Estimates, from a fitted model

For each compound: ML-estimated volume per atom [Å³]; ML-estimated Young's modulus [GPa]
Ba3AgH6O3 14.79 53
LaKRb2Cl6 35.3 19.7
Na3FeSiPO7 12.09 82
Ba3As2S4O4 (P-1) 21.9 51
DyGa0.95C0.05O3 (Pnma) 11.19 233
Sn2B3Cl8C6BrO6 21.2 13.9
Mg4Sb3H12N5F20 10.90 44.6
As0.3P0.7 20.3 55